Be<sub>2</sub>Zn<sub>4</sub>In<sub>8</sub>Te<sub>9</sub>S<sub>9</sub> (P2), indium diffusion via vacancies, ion charge: 1, path: the easiest by ML-HSE06 on a learned potential's paths -> E<sub>m</sub> 1.09 eV
As<sub>2</sub>Te<sub>2</sub>S (P3m1) by ML-r2SCAN+rVV10 -> E<sub>form</sub> -0.04 eV per atom
Sr22Nb10O47 (P1) by ML-r²SCAN -> estimated energy band gap 3.42 eV
Ti<sub>2</sub>Au<sub>5</sub>As<sub>2</sub> (Pc), (10-1) surface plane by ML-r2SCAN+rVV10 -> work function φ 4.78 eV